About these data: all values are estimated by a machine-learned model of the named method and are neither calculated nor measured. Some random noise has been added.

The relaxed adhesion energy (work per area to split the interface, minimized over which surface keeps the impurity) for the Cu(111)-on-Ti-ended Ti2SC(0001) (211 MAX structure) interface carrying F impurities at 6.5e14 cm⁻² (remark: this method has passed no lab check, and failed one on pairs that react), according to surrogate r2SCAN+rVV10, is about 1.1 J/m².
The interface segregation energy (lowest-energy interface site minus semiconductor bulk site) for an interface between Ca5Ge3 (relaxed from COD 1525750) and Si(110) containing an interstitial Fe atom (remark: an idealized interface), according to surrogate r2SCAN, is about -1.6 eV.
Here the pairing energy (isolated neutral defects minus neutral pair, positive if bound) for Au at a site normally held by Hf adjacent to the Si vacancy in HfSiO4 (I41/amd) is given by surrogate HSE06 as 1.2 eV.
The surrogate HSE06 trap binding energy (last interstitial only, all species neutral, positive if trapped) for an interstitial O atom added to a vacancy decorated with one Sb on adjacent substitutional sites in Ge is 1.86 eV.
Within the surrogate HSE06 approximation, the neutral-state binding energy for a single H atom replacing Ge in the first coordination shell of Na on a host lattice site in germanium takes the value about 2.37 eV.
For the neutral-pair binding energy (positive when the pair is more stable than its separate neutral parts) for an extra Pd atom between lattice sites in the first coordination shell of Mo at a site normally held by Ga in GaN (P63mc), the surrogate HSE06 value is 1.5 eV.
Estimated binding energy for Si (Fd-3m) with the Cu interstitial sitting right next to an extra Pd atom between lattice sites (remark: all defects neutral) (surrogate HSE06): 0.9 eV.
Using surrogate HSE06, we find that the complex binding energy (sum of the two neutral formation energies minus that of the neutral pair) for interstitial S captured by an empty Te lattice site in CdTe (F-43m) is about 4.26 eV.
